bilayer AgGa6N6H4O2 by ML-r²SCAN+rVV10 (remark: this method failed a lab check) => work of separation 0.41 J/m²